Neural-network predictions for real and hypothetical materials (not simulated directly)

| compound | space group | method | hole eff. mass [m0] |
|---|---|---|---|
| Ca₂CdSbP | Cmc2₁ | ML-r2SCAN+rVV10 | 0.35 |
| KLaSiO₄ | P2₁/c | ML-r²SCAN | 5.2 |
| Co₂TaSbO₆ | R3 | ML-r2SCAN+U | 3.8 |
| BaMgSnSe₃ | P2₁/m | ML-r2SCAN+rVV10 | 1.04 |